Machine-learning estimates, not calculations

hexagonal LaZn5(0001) on top of tetragonal Pt3Ge(101) / ML-r2SCAN+rVV10 / work of separation: 3.6 J/m²
cubic BP(111)B on top of rhombohedral YOF(0001) / ML-r2SCAN+rVV10 / work of separation: 0.4 J/m²
hexagonal Ta3AlC2(0001) on top of cubic PbTe(100) / ML-r2SCAN+rVV10 (remark: this method failed a lab check: work of separation) / work of separation: 2.2 J/m²
K(110) on TaN-ended TaN(0001) (ε-TaN structure) / ML-r2SCAN+rVV10 (remark: this method has passed no lab check, and failed one on pairs that react) / work of separation: 1.6 J/m²
hexagonal Ti2GaC(0001) on top of SiC(111)B [F-43m] / ML-r2SCAN+rVV10 (remark: this method failed a lab check: work of separation) / work of separation: 6.4 J/m²
P63/mmc Os(10-10) on P63/mmc Ru(0001) / ML-r2SCAN+rVV10 / work of separation: 6 J/m²
cubic LaPb3(110) on top of tetragonal Sr4P2O(001) / ML-r2SCAN+rVV10 (remark: this method failed a lab check: work of separation) / work of separation: 1 J/m²
cubic SrS(100) on top of orthorhombic PbBr2(100) / ML-r2SCAN+rVV10 / work of separation: 0.6 J/m²
rhombohedral RbSmS2(10-14) on top of rhombohedral RbTbSe2(10-14) / ML-r2SCAN+rVV10 / work of separation: 1 J/m²
orthorhombic Y4C5(100) on top of orthorhombic AgCu2PS4(010) / ML-r2SCAN+rVV10 (remark: this method failed a lab check: work of separation) / work of separation: 1.7 J/m²
P4/mbm Hf3Ge2(110) on Fddd Sc2Te3(001) / ML-r2SCAN+rVV10 (remark: this method failed a lab check: work of separation) / work of separation: 1.5 J/m²
orthorhombic Ta5B6(111) on top of cubic GaP(110) / ML-r2SCAN+rVV10 (remark: this method failed a lab check: work of separation) / work of separation: 2 J/m²
Pnma IrGe(001) on Pnma HfSi(001) / ML-r2SCAN+rVV10 / work of separation: 2.8 J/m²
Cmcm NiB(010) on P63/mmc SrCuAs(10-10) / ML-r2SCAN+rVV10 (remark: this method failed a lab check: work of separation) / work of separation: 1.6 J/m²
tetragonal ZrO2(100) on top of monoclinic BeP2(110) / ML-r2SCAN+rVV10 / work of separation: 0.6 J/m²
orthorhombic KO(010) on top of cubic BP(110) / ML-r2SCAN+rVV10 / work of separation: 0.5 J/m²
orthorhombic SrNbO3(100) on top of cubic CaF2(110) / ML-r2SCAN+rVV10 (remark: this method failed a lab check: work of separation) / work of separation: 1.1 J/m²
monoclinic Ga2O3(100) on top of tetragonal ThCl4(001) / ML-r2SCAN+rVV10 / work of separation: 0.4 J/m²
cubic ThP(100) on top of orthorhombic IrGe(011) / ML-r2SCAN+rVV10 / work of separation: 2 J/m²
W(100) [Im-3m] on top of cubic Bi2Ir2O7(111) / ML-r2SCAN+rVV10 / work of separation: 4.5 J/m²
cubic Yb(111) on top of cubic SrTe(100) / ML-r2SCAN+rVV10 (remark: this method failed a lab check: work of separation) / work of separation: 0.6 J/m²
TiO2(101) [I4_1/amd] on top of cubic CsBr(110) / ML-r2SCAN+rVV10 / work of separation: 0.4 J/m²
orthorhombic V2C(010) on top of cubic Pt(111) / ML-r2SCAN+rVV10 / work of separation: 5.2 J/m²
cubic InP(110) on top of cubic ZnRh2O4(110) / ML-r2SCAN+rVV10 / work of separation: 2.5 J/m²